Estimates, from a fitted model

Each compound, then its ML-estimated indentation hardness [GPa]
TiAlCr2C2 = 7.1
Cs3P11 = 2.2
HfZrTiVN = 7.5
GdNi0.98Pt0.02 = 2.4
PdO4 = 4.9
Ni0.32Ta0.08Fe0.4Cr0.2 = 3.2
CeAu2S5 = 2.2
YMn1.8Si2Ag0.2 [I4/mmm] = 6.4
Al2MgGeS6 [R3] = 4.3
SnCrFeCo = 5.1
Y0.9Al0.1H1.9 = 4.6
PrTi2Si2 = 7.5
Zn2HgSe3 = 1.1
TbVB4 = 22
Al4SnC4 = 9
Gd2CrC3 = 11